Estimated by a model fitted to DFT

{"compound": "cubic SrHg(111) on trigonal Ba5Ta4O15(0001)", "method": "ML-estimated r2SCAN+rVV10", "remark": "this method failed a lab check: work of separation", "ideal work of separation [J/m^2]": 1.47}
{"compound": "Pm-3n Nb3Au(100) on Pca21 HfO2(100)", "method": "ML-estimated r2SCAN+rVV10", "remark": "this method failed a lab check: work of separation", "ideal work of separation [J/m^2]": 2.51}
{"compound": "film of Be(0001) on 4H-structured SiC(10−10)", "method": "ML-estimated r2SCAN+rVV10", "remark": "this method failed its lab check", "ideal work of separation [J/m^2]": 2.69}
{"compound": "trigonal PdTe2(0001) on tetragonal MgF2(101)", "method": "ML-estimated r2SCAN+rVV10", "remark": "this method failed a lab check: work of separation", "ideal work of separation [J/m^2]": 0.23}
{"compound": "I4/m Ta4N5(001) on I41/amd Mo2N(001)", "method": "ML-estimated r2SCAN+rVV10", "ideal work of separation [J/m^2]": 2.66}
{"compound": "trigonal HfTe2(0001) on cubic NaBr(110)", "method": "ML-estimated r2SCAN+rVV10", "remark": "this method failed a lab check: work of separation", "ideal work of separation [J/m^2]": 0.2}
{"compound": "tetragonal Y2BiO2(001) on tetragonal In(001)", "method": "ML-estimated r2SCAN+rVV10", "ideal work of separation [J/m^2]": 2.17}
{"compound": "Pa-3 ZnSe2(100) on C2/c Lu2SiO5(10-1)", "method": "ML-estimated r2SCAN+rVV10", "ideal work of separation [J/m^2]": 0.63}
{"compound": "tetragonal FePd(101) on hexagonal CdS(10-10)", "method": "ML-estimated r2SCAN+rVV10", "remark": "this method failed a lab check: work of separation", "ideal work of separation [J/m^2]": 1.35}
{"compound": "P63/mmc Ta2AlC(0001) on Fd-3m ScNi2(100)", "method": "ML-estimated r2SCAN+rVV10", "ideal work of separation [J/m^2]": 4.5}
{"compound": "Cmcm NiB(110) on I41/amd Mo2N(001)", "method": "ML-estimated r2SCAN+rVV10", "ideal work of separation [J/m^2]": 3.69}
{"compound": "Al(001) on In2O3(0001) (corundum structure)", "method": "ML-estimated r2SCAN+rVV10", "remark": "this method failed a lab check: a work of adhesion's change between two substrates", "ideal work of separation [J/m^2]": 2.4}
{"compound": "cubic HoTe(100) on hexagonal BaAg5(10-10)", "method": "ML-estimated r2SCAN+rVV10", "ideal work of separation [J/m^2]": 1.21}
{"compound": "tetragonal ZrAl3(001) on cubic SrF2(110)", "method": "ML-estimated r2SCAN+rVV10", "remark": "this method failed a lab check: work of separation", "ideal work of separation [J/m^2]": 0.64}
{"compound": "film of Sn(100) on Ti5Si3(10−10)", "method": "ML-estimated r2SCAN+rVV10", "remark": "this method has passed no lab check, and failed one on pairs that react", "ideal work of separation [J/m^2]": 1.97}
{"compound": "hexagonal TaGe2(10-10) on orthorhombic Si2CN4(100)", "method": "ML-estimated r2SCAN+rVV10", "remark": "this method failed a lab check: work of separation", "ideal work of separation [J/m^2]": 1.97}
{"compound": "orthorhombic RuAl2(111) on tetragonal SnO2(110)", "method": "ML-estimated r2SCAN+rVV10", "ideal work of separation [J/m^2]": 2.22}
{"compound": "hexagonal ZrTe(11-20) on tetragonal TiGa3(001)", "method": "ML-estimated r2SCAN+rVV10", "ideal work of separation [J/m^2]": 2.21}
{"compound": "tetragonal Ba2CaWO6(110) on orthorhombic Sr2Nb2O7(010)", "method": "ML-estimated r2SCAN+rVV10", "ideal work of separation [J/m^2]": 0.93}
{"compound": "rhombohedral Ni3S2(10-11) on trigonal MgAl2C2(0001)", "method": "ML-estimated r2SCAN+rVV10", "remark": "this method failed a lab check: work of separation", "ideal work of separation [J/m^2]": 1.41}
{"compound": "cubic Na(100) on tetragonal MgSiAs2(110)", "method": "ML-estimated r2SCAN+rVV10", "remark": "this method failed a lab check: work of separation", "ideal work of separation [J/m^2]": 1.03}
{"compound": "tetragonal NbAs(001) on cubic Co2MnSi(110)", "method": "ML-estimated r2SCAN+rVV10", "ideal work of separation [J/m^2]": 4.3}
{"compound": "I4/mmm Ca2ZnN2(001) on Ama2 Sr2SnS4(100)", "method": "ML-estimated r2SCAN+rVV10", "ideal work of separation [J/m^2]": 0.65}
{"compound": "Pm-3m Pd3Sn(110) on Im-3m Ta(110)", "method": "ML-estimated r2SCAN+rVV10", "ideal work of separation [J/m^2]": 4.37}
{"compound": "hexagonal YCo5(11-21) on cubic ScNiSb(110)", "method": "ML-estimated r2SCAN+rVV10", "remark": "this method failed a lab check: work of separation", "ideal work of separation [J/m^2]": 2.88}
{"compound": "tetragonal In(001) on orthorhombic CaTi2O4(001)", "method": "ML-estimated r2SCAN+rVV10", "ideal work of separation [J/m^2]": 1.18}
{"compound": "hexagonal BaNiO3(10-10) on rhombohedral Cr2O3(01-12)", "method": "ML-estimated r2SCAN+rVV10", "ideal work of separation [J/m^2]": 0.95}
{"compound": "TaN(10-10) (P-6m2) on cubic AgCl(100)", "method": "ML-estimated r2SCAN+rVV10", "remark": "this method failed a lab check: work of separation", "ideal work of separation [J/m^2]": 0.67}
{"compound": "orthorhombic BaZnOS(011) on hexagonal MgTe(11-20)", "method": "ML-estimated r2SCAN+rVV10", "ideal work of separation [J/m^2]": 0.5}
{"compound": "cubic CoSi(110) on orthorhombic Pd3S(001)", "method": "ML-estimated r2SCAN+rVV10", "ideal work of separation [J/m^2]": 3.12}
{"compound": "film of Cu(001) on Ti2N(101)", "method": "ML-estimated r2SCAN+rVV10", "remark": "this method has passed no lab check, and failed one on pairs that react", "ideal work of separation [J/m^2]": 2.82}
{"compound": "hexagonal Ti2GaC(0001) on cubic GaAs(111)B", "method": "ML-estimated r2SCAN+rVV10", "remark": "this method failed a lab check: work of separation", "ideal work of separation [J/m^2]": 3.72}